A fitted model's guesses for materials that may not exist:

single-layer WSe₂ on a RuO₂(110) electrode was studied in ML-r²SCAN+rVV10 with HSE06 band edges (remark: this method failed a lab check), where its n-type Schottky barrier equals 1.6 eV. the (0001) MnCu₄O₂ surface in R3̄ was studied in ML-r2SCAN, where its surface energy equals 0.7 J/m^2. The interchange of one Ga atom and one In atom in ordered AgGa₀.₅In₀.₅S₂ in I4̄ (charge: 0) was studied in ML-r2SCAN, where its antisite pair formation energy (nearby sites) equals 0.1 eV. TaW6Mo5 in Immm was studied in ML-r2SCAN, where its plasma frequency equals 6.7 eV.